Estimates, from a fitted model

For each compound: ML-estimated temperature of fusion [kelvins]; ML-estimated volume per atom [Å³]; ML-estimated thermal conductivity [W/(m K)]; ML-estimated bulk modulus [GPa]; ML-estimated hardness [HV]
samarium orthoantimonate, 2006 13.16 5.2 160 717
barium ytterbium iodide (BaYbI5), 913 43.2 0.56 16 75
La-Sn compound La3Sn2 (R-3m), 1794 33.6 1.2 49 250
AlIn2AgSe3, 954 25.5 0.50 33 160
Y-Ni-In compound Y26Ni8In9, 1251 25.7 4.2 58 360
BaCdBr4, 889 32.9 0.53 23 46
thallium hydride (TlH), 379 19.06 20 19 58
KZr2SbSe6, 1240 28.7 0.9 25 170